Note: every value here is a machine-learned estimate of the named method's result; none was calculated or measured. Some random noise has been added.

In surrogate DFT-r2SCAN, the minimum segregation energy (interface minus semiconductor interior, at the most favourable site) associated with the Ru interstitial where a-HfSiO4 meets Si(001) (remark: an idealized interface; a learned potential made the glass) is -0.2 eV.
The surrogate DFT-r2SCAN number for the segregation energy per atom (most stable interface position minus a position inside the semiconductor) of an interface between CoSi2 (fluorite type) and Ge(001) containing the Al_Ge substitutional defect (remark: an idealized interface) is -0.5 eV.
Next is Pd at an interstitial site at the Si(001) face beneath a layer of Eu (bcc) (remark: an idealized interface), where surrogate DFT-r2SCAN puts the segregation energy (minimum dopant energy over interface sites minus its energy within the semiconductor) at about -6.52 eV.
The surrogate DFT-r2SCAN prediction for the interfacial segregation energy (energy at the preferred interface site, taking the semiconductor interior as zero) of an extra Pd atom between lattice sites located at the Ge(110)/Ti boundary (remark: an idealized interface) is about -1.62 eV.
Applied to the a-HfTiO4/Si(001) heterointerface hosting one Mn atom in an interstitial position (remark: an idealized interface; a learned potential made the glass), surrogate DFT-r2SCAN gives the bulk-to-interface segregation energy as 0.3 eV.
The surrogate DFT-r2SCAN segregation energy (minimum dopant energy over interface sites minus its energy within the semiconductor) for TaC on Ge(001) with S substituting for Ge at the interface (remark: an idealized interface) is about -3.0 eV.
The short answer is that the surrogate DFT-r2SCAN interface segregation energy (lowest-energy interface site minus semiconductor bulk site) for Bi on a host lattice site at the plane of contact between LaPt5 and Ge(111) (remark: an idealized interface) is -1.43 eV.
The interfacial segregation energy (energy at the preferred interface site, taking the semiconductor interior as zero) for N on the Ge sublattice at the junction of a-Ga2O3 and Ge(001) (remark: an idealized interface; a learned potential made the glass), according to surrogate DFT-r2SCAN, is -2.01 eV.
For the a-Tb2O3/Si(001) interface with one Pd atom in an interstitial position (remark: an idealized interface; a learned potential made the glass), the surrogate DFT-r2SCAN solute segregation energy (energy with the dopant at its preferred interface site less that with it in the semiconductor) is -1.3 eV.
Applied to the Te_Si substitutional defect at the interface of a-Y2Zr2O7 on Si3Ge(001) (remark: an idealized interface; a learned potential made the glass), surrogate DFT-r2SCAN gives the interfacial segregation energy (energy at the preferred interface site, taking the semiconductor interior as zero) as -1.52 eV.
We consider an interstitial Pd atom at the interface that SiGe(001) forms with alpha-FeSi2 (remark: an idealized interface), for which the surrogate DFT-r2SCAN segregation energy (final minus initial energy as the dopant leaves the semiconductor interior for the best interface site) is about -1.6 eV.
The segregation energy per atom (most stable interface position minus a position inside the semiconductor) obtained with surrogate DFT-r2SCAN for an extra Cr atom between lattice sites placed at the a-TiO2-on-Si(001) interface (remark: an idealized interface; a learned potential made the glass) is about -0.2 eV.
